Properties predicted by machine learning for possibly hypothetical materials

When V17Si6NiGe6 (P1, triclinic) is calculated with ML-r2SCAN, the abs(P(EF)) is 0.5 %.
When Cu2IrO4 (P21) is calculated with ML-r2SCAN, the abs(P(EF)) is 0.9 %.
When Ce2NbPt11 (P4/nmm, tetragonal) is calculated with ML-r2SCAN, the abs(P(EF)) is 13.6 %.
We ran ML-r2SCAN on Sr4Ni21Ga11 (Pmm2) and found that its abs(P(EF)) is 4.6 %.